triclinic Fe<sub>3</sub>Ga<sub>2</sub>(PO<sub>4</sub>)<sub>4</sub> in P-1, no. 2 / ML-r2SCAN+U / average phonon wavenumber 482 cm⁻¹
orthorhombic Zr<sub>3</sub>MoN<sub>6</sub> in Cmc2<sub>1</sub>, no. 36 / ML-DFT-r2SCAN / average phonon wavenumber 393 cm⁻¹
GdAgO2 in P63/mmc / ML-DFT-r2SCAN / average phonon wavenumber 259 cm⁻¹
monoclinic LiCa<sub>2</sub>GaS<sub>4</sub> in P2<sub>1</sub>/m, no. 11 / ML-r2SCAN+rVV10 / average phonon wavenumber 217 cm⁻¹
tetragonal PbO in P4/nmm, no. 129 / ML-r2SCAN+rVV10 / average phonon wavenumber 221 cm⁻¹
orthorhombic Cs<sub>2</sub>Nb<sub>4</sub>O<sub>11</sub> in Imma, no. 74 / ML-DFT-r2SCAN / average phonon wavenumber 340 cm⁻¹
triclinic Tl<sub>4</sub>GeSb<sub>2</sub>Te in P-1, no. 2 / ML-r2SCAN+rVV10 / average phonon wavenumber 76 cm⁻¹
orthorhombic ZnSc<sub>2</sub>S<sub>4</sub> in Pca2<sub>1</sub>, no. 29 / ML-r2SCAN+rVV10 / average phonon wavenumber 222 cm⁻¹
triclinic BaRa<sub>7</sub>Al<sub>4</sub>Rh<sub>4</sub>O<sub>24</sub> in P-1, no. 2 / ML-DFT-r2SCAN / average phonon wavenumber 315 cm⁻¹
Eu3Cu3Sb8P6Ru12 in Immm / ML-DFT-r2SCAN / average phonon wavenumber 181 cm⁻¹
rhombohedral BaZr<sub>4</sub>(PO<sub>4</sub>)<sub>6</sub> in R-3, no. 148 / ML-DFT-r2SCAN / average phonon wavenumber 484 cm⁻¹
cubic Ba<sub>2</sub>ZnTcO<sub>6</sub> in Fm-3m, no. 225 / ML-DFT-r2SCAN / average phonon wavenumber 280 cm⁻¹